Calculated results with some random noise added

- rutile O2Sn, migration of the Sb interstitial, 3+ charge state: approximate r²SCAN barrier to migration in the [1 -1 0] direction 1.43 eV
- La2O3 [P-3m1], N migration by the vacancy mechanism, hexagonal, on O's site, paired with a vacancy of O, charge +1: approximate r²SCAN migration barrier within the (0 0 1) plane 0.76 eV